# Properties predicted by machine learning for real and hypothetical materials

ML-HSE gives the (21-31) surface plane of VSiO3 (space group P-31m) (from the bulk band edges) an electron affinity of 0.8 eV.
ML-r2SCAN+rVV10 gives the (0001) surface plane of Sr3P2S8 (space group P-3m1) (from the bulk band edges) an electron affinity of 2.5 eV.
ML-HSE predicts that the (0001) surface of Bi2Se2O (space group R-3m) (from the bulk band edges) has an electron affinity of 4.9 eV.
ML-r²SCAN gives the (010) surface plane of Ba4AlSbO8 (space group Cmmm) (from the bulk band edges) an electron affinity of -0.1 eV.
ML-HSE gives the (011) surface of Al2Ti2O7 (space group C2221) (from the bulk band edges) an electron affinity of 3.6 eV.
ML-r²SCAN gives the (10-10) surface of Y6NiGe2Se14 (space group P3) (from the bulk band edges) an electron affinity of 4.4 eV.
ML-HSE predicts that the (10-10) surface plane of calcium titanium manganese oxide Ca3TiMnO6 (space group R-3c) (from the bulk band edges) has an electron affinity of 0.6 eV.
ML-HSE predicts that the (010) surface plane of calcium molybdenum nitride Ca3MoN4 (space group Pmn21) (from the bulk band edges) has an electron affinity of 0.1 eV.
ML-HSE gives the (110) surface plane of cadmium gallium tin phosphide CdGa2SnP4 (space group I-42m) (from the bulk band edges) an electron affinity of 3.9 eV.
ML-HSE predicts that the (01-15) surface plane of strontium gold sulfide SrAu2S4 (space group R-3) (from the bulk band edges) has an electron affinity of 4.3 eV.
ML-HSE predicts that the (100) surface plane of lithium tantalum sulfide Li3TaS4 (space group P-43m) (from the bulk band edges) has an electron affinity of 2.1 eV.
ML-HSE predicts that the (101) surface plane of iron molybdenum fluoride FeMoF6 (space group P2/c) (from the bulk band edges) has an electron affinity of 5.6 eV.
ML-HSE predicts that the (10-3) surface plane of Mg2Fe2Ge4O13 (space group P21/m) (from the bulk band edges) has an electron affinity of 4.6 eV.
ML-r²SCAN predicts that the (110) surface plane of Zn2GeSiAs4 (space group I-4) (from the bulk band edges) has an electron affinity of 4.1 eV.
ML-r²SCAN gives the (110) surface plane of bismuth chromium fluoride Bi11CrF36 (space group P-1) (from the bulk band edges) an electron affinity of 3.8 eV.
ML-r²SCAN gives the (20-1) surface plane of TlCrO4F (space group C2/m) (from the bulk band edges) an electron affinity of 6.5 eV.
ML-r²SCAN predicts that the (101) surface plane of UO2I (space group Cmcm) (from the bulk band edges) has an electron affinity of 5.4 eV.
ML-r2SCAN+U predicts that the (100) surface plane of CoTiO(SbO4) (space group Pnma) (from the bulk band edges) has an electron affinity of 3.3 eV.
ML-HSE predicts that the (010) surface plane of In2GeF6 (space group Pbam) (from the bulk band edges) has an electron affinity of 2.7 eV.
ML-HSE gives the (001) surface plane of Sr2SiO4 (space group Pnma) (from the bulk band edges) an electron affinity of -0.3 eV.
ML-r²SCAN predicts that the (100) surface of BaTiSi2O7 (space group P4/mbm) (from the bulk band edges) has an electron affinity of 3.4 eV.
ML-r²SCAN predicts that the (001) surface of Lu3SbO7 (space group Cmcm) (from the bulk band edges) has an electron affinity of 1.7 eV.
ML-HSE gives the (010) surface plane of cerium bismuth oxide CeBi6O12 (space group P-1) (from the bulk band edges) an electron affinity of 3.4 eV.
ML-r²SCAN gives the (100) surface plane of lithium vanadium oxide Li3VO4 (space group Pnma) (from the bulk band edges) an electron affinity of 2.1 eV.
ML-r²SCAN predicts that the (100) surface of SrHI (space group P4/nmm) (from the bulk band edges) has an electron affinity of 1.7 eV.
ML-HSE predicts that the (100) surface of Sr4Sb2SiSe11 (space group Cmc21) (from the bulk band edges) has an electron affinity of 3.6 eV.
ML-r²SCAN gives the (001) surface plane of lanthanum tungsten oxide La2W2O9 (space group P-1) (from the bulk band edges) an electron affinity of 3.8 eV.
ML-r²SCAN predicts that the (10-17) surface plane of Y2Te2S (space group R-3m) (from the bulk band edges) has an electron affinity of 4.2 eV.
ML-r2SCAN+rVV10 predicts that the (010) surface plane of Ag3NbTe2Se2 (space group Cm) (from the bulk band edges) has an electron affinity of 3.8 eV.
ML-r2SCAN+U gives the (10-14) surface plane of MgFe2Sb2(PO4)6 (space group R-3) (from the bulk band edges) an electron affinity of 5.3 eV.
ML-r²SCAN predicts that the (001) surface of BaTi2S5 (space group Cmcm) (from the bulk band edges) has an electron affinity of 4.5 eV.
ML-HSE predicts that the (100) surface plane of beta-BeO (from the bulk band edges) has an electron affinity of -0.8 eV.